{"formula": "InGaAs (In content 87.5%)–Al0.0625Ga0.9375As0.3125Sb0.6875 heterointerface on InAs(110)", "xc": "ML-HSE06+SOC", "remark": "this method failed a lab check", "hole barrier from In0.875Ga0.125As into Al0.0625Ga0.9375As0.3125Sb0.6875 [eV]": -0.48}
{"formula": "AlGaSb (Al content 31.25%)–AlAsSb (Sb content 37.5%) heterointerface on AlAs0.25Sb0.75(001)", "xc": "ML-HSE06+SOC", "remark": "this method failed a lab check", "hole barrier from Al0.3125Ga0.6875Sb into AlAs0.625Sb0.375 [eV]": 0.59}